| formula | space group | case | functional | remark | result |
|---|---|---|---|---|---|
| amorphous Sb26Ga5Se41Te28 | - | - | ML-r²SCAN+D3 | a learned potential made the glass | estimated band gap excluding tail states 1.08 eV |
| cubic LaRh2 (110) on top of orthorhombic SrNbO3 (010) | - | - | ML-r²SCAN+rVV10 | this method failed a lab check | work of interfacial separation 2.62 J/m^2 |
| NaLa2Se3(0001) surface | P-3m1 | - | ML-r2SCAN meta-GGA | - | workfunction 1.58 eV |
| PtCoO2 on CdZnTe2(001) | - | - | ML-r2SCAN meta-GGA | - | γ_int -1.42 J/m^2 |
| AgHg3Pb2F12 | P-31m | - | ML-r2SCAN meta-GGA | - | estimated band gap 0.00 eV |
| Al3Zr on an a-Al2O3 substrate | - | - | ML-r2SCAN meta-GGA | a learned potential made the glass; this method failed a lab check | effective workfunction Φ_eff 3.70 eV |
| HfZrO4 | P2/c | (111) surface | ML-r²SCAN+U | - | VBM depth below vacuum 7.20 eV |
| (Ce,P)O_x-inserted amorphous SiO2/HfO2 (inserted cations: 75% Ce, 25% P) | - | - | ML-r2SCAN meta-GGA | a learned potential made the glass; this method failed a lab check; the HfO2 is largely crystalline | shift in threshold voltage -0.562 V |